Machine-learning estimates, not calculations

The Mn(i)-Ta(Ga) associate in zinc-blende gallium arsenide in F-43m was studied in surrogate hybrid DFT (HSE06), where its E_bind (E_F at the VBM, isolated defects minus complex) equals -0.75 eV. Within ML-hybrid DFT (HSE06), Ti on C's site next to interstitial F in 4H-SiC in P63mc (remark: shallow levels aren't counted) is found to have a charge-state transition level (+1/0) referenced to the VBM of 1.19 eV. Mn on Sn's site next to S on O's site in rutile SnO2 in P42/mnm was studied in surrogate hybrid DFT (HSE06), where its E_bind (E_F at the VBM, isolated defects minus complex) equals -0.15 eV. Within ML-predicted hybrid DFT (HSE06), the Na(i)-H(i) associate in zinc-blende aluminum arsenide (remark: shallow levels aren't counted) is found to have a charge-state transition level (+2/0) under the CBM of 1.55 eV. Within ML-predicted hybrid DFT (HSE06), Cl on O's site next to W on Zr's site in monoclinic ZrO2 in P21/c (remark: shallow levels aren't counted) is found to have a charge-state transition level (0/−1) referenced to the VBM of 4.74 eV. The Si(i)-Mn(i) associate in c-silicon was studied in ML-predicted hybrid DFT (HSE06), where its E_bind (neutral defects, isolated defects minus complex) equals 2.36 eV. Within ML-DFT (r2SCAN), Zn migration by the interstitial mechanism in Al2O3 in R-3c (corundum, charge 0) is found to have a migration barrier of 1.47 eV. Within ML-estimated hybrid DFT (HSE06), Al on Si's site next to P on Ge's site in zinc-blende SiGe in F-43m (an ordered alloy) is found to have an E_bind ((Al(Si)-P(Ge)) (q = 0) formed from Al(Si) (q = -1) + P(Ge) (q = +1), isolated defects minus complex) of 0.73 eV. Within ML-estimated hybrid DFT (HSE06), Na on Hf's site next to W on Hf's site in monoclinic HfO2 in P21/c (remark: shallow levels aren't counted) is found to have a charge-state transition level (+2/+1) referenced to the VBM of 0.44 eV. Fe on In's site next to interstitial F in bixbyite In2O3 in Ia-3 was studied in ML-predicted hybrid DFT (HSE06), where its E_bind ((Fe(In)-F(i)) (q = -1) formed from Fe(In) (q = 0) + F(i) (q = -1), isolated defects minus complex) equals 0.02 eV. Within estimated hybrid DFT (HSE06), the H(i)-In(Ga) associate in zinc-blende gallium phosphide is found to have an E_bind (E_F at the CBM, isolated defects minus complex) of 0.09 eV. Within surrogate DFT (r2SCAN), vacancy-assisted diffusion of substitutional bromine on nitrogen sites in wurtzite gallium nitride (singly positive) is found to have a migration barrier of 4.39 eV.